# Machine-learning estimates for possibly hypothetical materials (not simulated directly)

| compound | space group | method | CBM effective mass [mₑ] |
|---|---|---|---|
| La3CdAg3Te7 | P21/c | ML-r²SCAN+rVV10 | 0.7 |
| Cs₂InBr₅ (cesium indium bromide) | P4/mmm, no. 123 | ML-r²SCAN+rVV10 | 0.5 |